Surrogate-model predictions

With surrogate HSE06, we obtain for N on O's site next to interstitial vanadium (V, which isn't a vacancy) in monoclinic HfO2 in P21/c (remark: shallow levels aren't counted) a (1+/0) defect level above the top of the valence band of 3.56 eV.
Calculations on C on the Si site next to C at a Si site in beta-Si3N4 in P63/m with estimated HSE06 yield a binding energy of the neutral pair of 0.48 eV.
Calculations on a nearest-neighbor pair of a Cu interstitial and a Be_Si substitution in 4H-SiC with ML-HSE06 yield a binding energy (positive if they attract) (between neutral defects) of 4.07 eV.
Calculations on a complex of Al at a Ge site and W in place of one Ge atom in rutile GeO2 in P42/mnm with ML-predicted HSE06 yield a binding energy of the +1 complex of 0.94 eV.
With ML-estimated HSE06, we obtain for an extra N atom between lattice sites immediately neighbouring the Co_i defect in diamond-cubic Ge in Fd-3m (remark: shallow levels aren't counted) a ε(+1/0) − E_V of 0.12 eV.
With ML-predicted HSE06, we obtain for substitutional Cl on the O sublattice beside Ba substituting for Zr in m-ZrO2 (remark: shallow levels aren't counted) a +3/+1 level, VBM-referenced of 0.75 eV.
Calculations on Ga at a Sn site paired with substitutional Ge on the Sn sublattice in rutile SnO2 with estimated HSE06 yield a binding energy (positive if they attract) (Ga_Sn(0) + Ge_Sn(0) → Ga_Sn–Ge_Sn(0)) of 0.24 eV.
With ML-predicted HSE06, we obtain for a complex of substitutional Na on the Al sublattice and a S atom occupying a N site in wurtzite AlN in P63mc a complex binding energy for total charge +1 of 0.79 eV.